Predictions of a model fitted to DFT for known or invented materials

Hf4 O16 Sn3 Ti1 in P2, As(Sn) / ML-r2SCAN with HSE06 band edges (remark: further charges may be stable) / charge-state transition level (+1/0) referenced to the VBM: 3.6 eV
non-crystalline Co15Ni36Si40Ta9 / ML-DFT-r2SCAN (remark: a learned potential made the glass) / formation energy E_f: -0.4 eV atom⁻¹